Surrogate-model predictions

We ran ML-estimated HSE06 on a single Cd atom replacing W in the first coordination shell of Si occupying one W site in 2H-WS2 (P63/mmc) (remark: shallow levels aren't counted) and found that its 0/-1 charge-state transition energy above the VBM is 0.35 eV.
When the Ga_N-Na_i pair in wurtzite AlN (P63mc) is calculated with ML-estimated HSE06 (remark: shallow levels aren't counted), the transition level below conduction band (+2/+1) is 3.88 eV.
When the nearest-neighbour pair of interstitial F and substitutional Te on the P site in cubic GaP is calculated with surrogate HSE06, the binding energy (positive if they attract) (Te_P(+1) + F_i(-1) → Te_P–F_i(0)) is 0.55 eV.
When Cd migration by the interstitial mechanism in C (Fd-3m) (diamond-cubic, charge +1) is calculated with ML-predicted r2SCAN, the hopping barrier for long-range diffusion is 2.54 eV.
When substitutional Cl on the Si sublattice diffusing with a Si vacancy with charge -1 in 3C-SiC is calculated with ML-r2SCAN, the diffusion barrier is 4.65 eV.
We ran surrogate HSE06 on Re on In's site next to Zr on In's site in bixbyite In2O3 and found that its binding energy (positive if they attract) (Fermi level at mid-gap) is -0.93 eV.
When Nb on Ge's site next to P on O's site in rutile GeO2 (P42/mnm) is calculated with ML-HSE06, the charge-conserving binding energy for Nb_Ge(+1) + P_O(+1) → Nb_Ge–P_O(+2) is -0.11 eV.
We ran ML-estimated HSE06 on a W atom occupying a Ga site beside P on the N site in wurtzite GaN (remark: shallow levels aren't counted) and found that its +1/0 level, VBM-referenced is 2.81 eV.
When Hf substituting for Ti next to W substituting for Ti in anatase TiO2 is calculated with ML-predicted HSE06 (remark: shallow levels aren't counted), the transition level above valence band (+1/0) is 3.57 eV.
We ran ML-estimated HSE06 on the nearest-neighbour pair of one C atom in place of a host O atom and a single Sc atom replacing Ti in tetragonal SrTiO3 and found that its stabilization energy of the pair in C_O(-1) + Sc_Ti(-1) → C_O–Sc_Ti(-2) is -0.33 eV.
When vacancy-mediated Ti diffusion in Si (Fd-3m) (diamond-cubic, on Si's site, paired with a vacancy of Si, charge -1) is calculated with estimated HSE06, the migration barrier is 1.93 eV.
We ran ML-r2SCAN on Zr substituting Be and migrating via a Be vacancy in the 0 charge state in BeO (P63mc) (wurtzite) and found that its energy barrier for diffusion (excluding formation) is 2.5 eV.
When interstitial Hf with charge 0 in α-Al2O3 is calculated with ML-HSE06, the migration barrier is 2.18 eV.
When Se on O's site next to interstitial F in monoclinic ZrO2 (P21/c) is calculated with surrogate HSE06 (remark: shallow levels aren't counted), the E(+3/+2) − E_VBM is 1.15 eV.
When one P atom in place of a host O atom in the first coordination shell of the F_i defect in baddeleyite-type HfO2 is calculated with ML-predicted HSE06, the binding energy (positive if they attract) (between neutral defects) is 3.09 eV.
We ran surrogate HSE06 on the nearest-neighbour pair of a vacancy left by a missing Ge atom and the Ba-on-Ge substitution in diamond-cubic Ge (Fd-3m) and found that its binding energy for E_F pinned at mid-gap is 3.67 eV.
When a single Ga interstitial and the O interstitial side by side in beta-Ga2O3 is calculated with ML-estimated HSE06, the binding energy, neutral complex from neutral partners is 4.15 eV.
We ran surrogate r2SCAN on La-site Ni with an adjacent La vacancy in the -2 charge state in La2O3 (hexagonal) and found that its rate-limiting migration barrier is 1.9 eV.
We ran surrogate HSE06 on Y migration by the vacancy mechanism in Sc2O3 (Ia-3) (bixbyite, on Sc's site, paired with a vacancy of Sc, charge -3) and found that its migration barrier is 2.72 eV.
We ran ML-estimated HSE06 on a nearest-neighbor pair of an extra, interstitial O atom and F replacing an O atom in alpha-quartz SiO2 (remark: shallow levels aren't counted) and found that its transition level above valence band (0/-1) is 2.4 eV.
When a nearest-neighbor pair of Sc substituting for Al and Nb in place of one La atom in rhombohedral perovskite LaAlO3 is calculated with ML-predicted HSE06, the binding energy (positive if they attract) (Fermi level at the conduction band's bottom) is 0.33 eV.
When interstitial Br diffusion in ZnTe (F-43m) (zinc-blende, charge +1) is calculated with estimated HSE06, the migration barrier is 0.74 eV.
When one Fe atom in an interstitial position adjacent to Cu on the Ga sublattice in zinc-blende GaAs is calculated with surrogate HSE06, the binding energy (positive if they attract) (Cu_Ga(-2) + Fe_i(+1) → Cu_Ga–Fe_i(-1)) is 0.93 eV.
We ran ML-estimated HSE06 on Sc on In's site next to W on Ga's site in In0.5Ga0.5As, with In and Ga in alternate (001) planes (the real alloy is mostly random) and found that its reaction energy gain for Sc_In(0) + W_Ga(+2) → Sc_In–W_Ga(+2) is -0.02 eV.